Estimated by a model fitted to DFT

[ML-estimated r2SCAN+rVV10] I4/mmm TiAl3(001) on I-42d ZnSiAs2(100) (remark: this method failed a lab check: work of separation): separation work = 2 J m⁻²
[ML-estimated r2SCAN+rVV10] C(0001) [P6₃/mmc]/Co(10-10) [P6₃/mmc]: separation work = 0.45 J m⁻²
[ML-estimated r2SCAN+rVV10] LiPd(0001) [P-6m2]/SiO₂(101) [P4₁2₁2] (remark: this method failed a lab check: work of separation): separation work = 2.98 J m⁻²
[ML-estimated r2SCAN+rVV10] P42/n Nb3Si(100) on Cmmm Nb5B6(010): separation work = 4.36 J m⁻²
[ML-estimated r2SCAN+rVV10] WC(11-20) [P-6m2]/Ar(111) [Fm-3m] (remark: this method failed a lab check: work of separation): separation work = 0.15 J m⁻²
[ML-estimated r2SCAN+rVV10] SrMg₂N₂(0001) [P-3m1]/InSe(0001) [P-6m2]: separation work = 0.44 J m⁻²
[ML-estimated r2SCAN+rVV10] HfO₂(100) [Pca2₁]/LiI(110) [Fm-3m]: separation work = 0.7 J m⁻²
[ML-estimated r2SCAN+rVV10] Ni₂In₃(10-10) [P-3m1]/PrB₆(111) [Pm-3m]: separation work = 1.83 J m⁻²
[ML-estimated r2SCAN+rVV10] Cu₂CdGeSe₄(103) [I-42m]/CsCl(110) [Pm-3m]: separation work = 0.31 J m⁻²
[ML-estimated r2SCAN+rVV10] YNi₂(111) [Fd-3m]/Cs(100) [Im-3m]: separation work = 0.76 J m⁻²
[ML-estimated r2SCAN+rVV10] Cmcm CaTi2O4(001) on Pm-3n Nb3Pt(110): separation work = 2.78 J m⁻²
[ML-estimated r2SCAN+rVV10] Pd(100) [Fm-3m]/SrSn(001) [Cmcm]: separation work = 2.65 J m⁻²
[ML-estimated r2SCAN+rVV10] LaAsTe(001) [Pnma]/AgCoO₂(0001) [P6₃/mmc]: separation work = 1.89 J m⁻²
[ML-estimated r2SCAN+rVV10] InS(100) [Pnnm]/BaO₂(001) [I4/mmm]: separation work = 0.33 J m⁻²
[ML-estimated r2SCAN+rVV10] Ni(001) on SrMoO3(110) (cubic perovskite structure) (remark: this method has passed no lab check, and failed one on pairs that react): ideal work of separation (W_sep) = 2.27 J m⁻²
[ML-estimated r2SCAN+rVV10] Rh(111) on wurtzite-structured AlN(11−20) (remark: this method failed its lab check): ideal work of separation (W_sep) = 2.54 J m⁻²